ML estimates for possibly hypothetical materials (not first-principles results)

Formula & Symmetry & System & Method & Remark & Result \\
\hline
Nb6 Ru1 Ta1 & I4/mmm & - & ML-HSE06 hybrid DFT & - & predicted E$_{gap}$ 0.0 eV \\
CdTe$_{0.875}$S$_{0.125}$–Hg$_{0.5}$Zn$_{0.0625}$Mg$_{0.4375}$Te heterointerface, strained to HgSe (001) & - & - & ML-HSE06+SOC & this method failed a lab check & valence-band edge of CdS$_{0.125}$Te$_{0.875}$ above that of Hg$_{0.5}$Zn$_{0.0625}$Mg$_{0.4375}$Te -0.1 eV \\
C$_{9}$H$_{7}$BrN$_{2}$O & P2$_{1}$/c & (1 0 0) facet & ML-r2SCAN+rVV10 & - & VBM depth below vacuum 5.4 eV \\
Br5 Cs1 & Cmcm & (1 0 0) facet & ML-r2SCAN+rVV10 & - & VBM depth below vacuum 6.4 eV \\
Cd1 O6 Sn2 Te1 & C2/c & - & ML-r2SCAN meta-GGA & - & r2SCAN-calculated ε$_{inf}$ 4.9 \\
cubic GaAs(110)/orthorhombic YF$_{3}$(111) junction & - & - & ML-r2SCAN+rVV10 with HSE06 band edges & - & valence-band edge of GaAs above that of YF$_{3}$ 6.1 eV \\
Li4 Ni1 O6 Ru1 & C2 & - & ML-r2SCAN+U & - & effective mass of holes 6 m₀ \\
Pt1 Rh1 Y2 Zn4 & Amm2 & - & ML-r2SCAN meta-GGA & - & predicted E$_{gap}$ 0.0 eV \\
AlSeI & P21/c & (100) surface & ML-r2SCAN+rVV10 & - & VBM depth below vacuum 6.5 eV \\
silver containing dissolved iodine at 600 kelvin & - & - & ML-r2SCAN meta-GGA & - & grain boundary segregation free energy -0.6 eV \\
aluminum containing dissolved molybdenum at 400 kelvin & - & - & ML-r2SCAN meta-GGA & - & grain boundary segregation free energy -0.4 eV \\
Si1 Te4 Y5 & I4/m & (0 0 1) facet & an ML model of the study of adsorption in HSE06 (starting from r2SCAN's structures) & - & energy of adsorption of CO from the Heyd–Scuseria–Ernzerhof (HSE06) functional -1.1 eV \\
Rh3LaO6 & R-3 & - & ML-r2SCAN meta-GGA & - & r2SCAN-calculated ε$_{inf}$ 8 \\
ErS in contact with BeTe(110) & - & - & ML-r2SCAN meta-GGA & - & interface energy per unit area -0.2 J m⁻² \\
amorphous SiTaMgON (19.6 at.% Si, 11.1 at.% Ta, 6.3 at.% Mg, 42.9 at.% O and 20.2 at.% N) & - & - & ML-r2SCAN meta-GGA & a learned potential made the glass & predicted E$_{g}$ including tail states 2.6 eV \\
CsTlF4 & P3121 & - & ML-r2SCAN meta-GGA & - & G 14 GPa \\